Estimates for ideal, clean interfaces

Compound & Theory & Remark & Work of separation [J/m²] \\
\hline
CrB(010) on a Zr₃Te(100) substrate & estimated r2SCAN+rVV10 & - & 3.99 \\
P63/mmc Pt2B(10-10) on Fm-3m Co2FeAl(110) & estimated r2SCAN+rVV10 & - & 4.01 \\
cubic C(100) on a HfS₂(0001) substrate & estimated r2SCAN+rVV10 & - & 1.37 \\
CoSn(101̄0) on a PtSn(101̄0) substrate & estimated r2SCAN+rVV10 & - & 2.83 \\
Pm-3m TaIr3(110) on Pbam Bi2Al4O9(010) & estimated r2SCAN+rVV10 & this method failed a lab check: work of separation & 1.78 \\
SiC(110) [F4̄3m] on a KSmS₂(101̄4) substrate & estimated r2SCAN+rVV10 & - & 1.15 \\
MnPt(001) on a Cr₅B₃(001) substrate & estimated r2SCAN+rVV10 & - & 5.86 \\
Nb(111) on a Li(110) substrate & estimated r2SCAN+rVV10 & - & 1.97 \\
TiSb₂(110) on a CaTe(100) substrate & estimated r2SCAN+rVV10 & this method failed a lab check: work of separation & 0.46 \\
MoSi₂(001) on an Ir₂P(110) substrate & estimated r2SCAN+rVV10 & - & 3.78 \\
FePt(100) on an Au(100) substrate & estimated r2SCAN+rVV10 & - & 3.57 \\
MgBr₂(0001) on a GaBO₃(101̄1) substrate & estimated r2SCAN+rVV10 & - & 0.24 \\
Mo₃Te₄(011̄2) on a SrGa₄(103) substrate & estimated r2SCAN+rVV10 & - & 0.75 \\
Fe(110) on Ti-terminated TiB₂(0001) & estimated r2SCAN+rVV10 & this method has passed no lab check, and failed one on pairs that react & 5.2 \\
cubic C(110) on a BaGeF₆(011̄2) substrate & estimated r2SCAN+rVV10 & - & 0.76 \\
Sm(0001) on a TmAu(111) substrate & estimated r2SCAN+rVV10 & - & 2.33 \\